Properties predicted by machine learning for materials that may not exist (not simulated directly).

Calculations on the Cd(10-10)–PtS2 monolayer interface with ML-r2SCAN+rVV10 yield an unrelaxed interfacial cleavage energy of 0.5 J m-2.
With ML-r2SCAN+rVV10, we obtain for monolayer GaTe on Sn(101) an unrelaxed interfacial cleavage energy of 0.3 J m-2.